Compound, Space group, Theory, ρ_calc [g cm⁻³]
Cu2Sn2As2SeS, "Pm, no. 6", ML-r2SCAN, 5.47
Y3Ni2Pd2P4, Pm, ML-r2SCAN, 6.42
Ba8AgAl2, C2/m, ML-r2SCAN, 4.21
BiAl2Se4, "P4/nnc, no. 126", ML-r2SCAN, 5.02